Estimates, from a fitted model

# ML-estimated bandgap [eV]; ML-estimated Debye temperature [kelvins]
Eu2Sc2Pb2Cl2O7 = 2.7 282
Sr5V3S12F = 1.3 268
CsSmSiSe4 = 2.7 166
ZrSc2O5 = 5.3 606
Ca2FeSbO6 = 2.3 559
KSrNbTe4 (space group Pnma) = 1.2 138
SnGe2.4Si0.6Te4 = 0.58 188
Ga0.99Mn0.01N = 3.2 624
Ba2Ga2O5 = 4.5 334
CsK2P = 1.1 169
Fe0.9Os0.1N = 0.56 481
Bi1.4Hg0.6S3 = 1.3 173
Y3FeO6 (space group Cmc21) = 3.0 497
YSb2NO4 = 2.7 299
RbYSe2 = 3.2 236
Ga0.5Al0.5As0.76Sb0.24 = 1.6 334